Machine-learning estimates, not calculations

Compound & Functional & Remark & Work of separation W$_{sep}$ [J/m^2] \\
\hline
hexagonal CaP(10$\bar{1}$0) covered by orthorhombic Y$_3$Ge$_4$(001) & ML-predicted r2SCAN+rVV10 & this method failed a lab check: work of separation & 1.33 \\
P4/mbm Hf3Si2(110) on Ibam V6Si5(010) & ML-predicted r2SCAN+rVV10 & - & 4.44 \\